Machine-learned estimates follow: all values approximate what the named method would give, and none is a calculation or measurement. Some random noise has been added.

The ML-hybrid DFT (HSE06) functional places the pairing energy (energy cost of separating the pair) for neutral pair from neutral constituents for the Va_S-Cᵢ complex in 2H-tungsten disulphide (P6₃/mmc) at 2.3 eV.
If you need the relaxed film-substrate work of separation for antimony(0001) on rutile-type titanium dioxide (110) with 7.3 oxygen atoms per square nanometre trapped beneath the film (remark: this method failed a lab check: a work of adhesion's change between two substrates), ML-r2SCAN+rVV10 gives 1.32 J/m2.
Q: What is the ML-hybrid DFT (HSE06) pairing energy for neutral defects (energy released on pairing) for Al on Zn's site next to Pt on Zn's site in zinc-blende ZnS (F-43m)? A: 1.27 eV.
The entry for one boron atom in an interstitial position sitting between the TaNi2Ga film and the silicon(110) surface (remark: an idealized interface) records the ML-DFT (r2SCAN) segregation energy (dopant energy at the best interface site minus that inside the semiconductor) as -3.4 eV.
When Hf replacing Zn adjacent to the Mn interstitial in zinc selenide is treated with ML-hybrid DFT (HSE06), the complex binding energy (neutral pair from neutral constituents, energy released on pairing) is 1.1 eV.
ML-hybrid DFT (HSE06) | a Ta–F defect pair (Ta_i–F_S) in zinc-blende ZnS | pair binding energy (> 0 is attractive) for neutral pair from neutral constituents | about 2.16 eV
With the ML-hybrid DFT (HSE06) functional, the interstitial trapping energy (energy before capture minus energy after, neutral charge states throughout) for interstitial scandium trapped by a single C3V defect in silicon works out to 6.3 eV.
At the ML-DFT (r2SCAN) level, the dopant segregation energy (positive if the dopant prefers the semiconductor interior to every interface site) for an extra nitrogen atom between lattice sites at the boundary between silicon(110) and a film of tantalum digermanide (remark: an idealized interface) is -2.16 eV.
If you need the binding energy (neutral defects, positive if bound) for Ru on In's site next to interstitial C in CuAu-I ordered InGaAs2 (P-4m2, an ordered alloy), ML-hybrid DFT (HSE06) gives about 1.66 eV.
What does ML-hybrid DFT (HSE06) give for the pair binding energy for neutral defects (positive means attraction) of vanadium at the Si position neighboring an Ag interstitial in zinc-blende SiGe (chemically ordered alloy)? 2.0 eV.
Evaluating the segregation energy (dopant energy at the best interface site minus that inside the semiconductor) for nickel at an interstitial site at the boundary between silicon(110) and a film of ytterbium (remark: an idealized interface) with ML-DFT (r2SCAN) gives about -1.8 eV.
The ML-hybrid DFT (HSE06) prediction for the association energy (neutral defects, energy cost of separating the pair) of an O–Pt defect pair (O_i–Pt_i) in zinc-blende Si0.5Ge0.5 (an ordered alloy) is 0.6 eV.
The table lists the ML-DFT (r2SCAN) relaxed interfacial work of separation for the gold(111)/MoN-terminated molybdenum mononitride (11-20) interface with oxygen impurities at 1.3e15 cm⁻² (remark: not checked against measurements) as 0.0 J/m2.
We report the ML-hybrid DFT (HSE06) Eb (neutral defects, positive = bound) for the complex formed by ruthenium on a lattice site and zinc on a lattice site in diamond cubic silicon as about 0.7 eV.
The short answer is that the ML-hybrid DFT (HSE06) binding energy (positive if they attract) (between neutral defects) for Sb on Si's site next to interstitial H in Si2N2O (Cmc21) is 1.6 eV.
Entry for Ge on Si's site next to Pd on Si's site in diamond cubic Si (Fd-3m): ML-hybrid DFT (HSE06) binding energy (positive if they attract) (between neutral defects) = 0.1 eV.
For gold(111) on dinickel silicide (210) with titanium at a coverage of 1.06 ML where the two meet (remark: not checked against measurements), the interfacial work of separation at the ML-DFT (r2SCAN) level of theory is 3.5 J/m2.
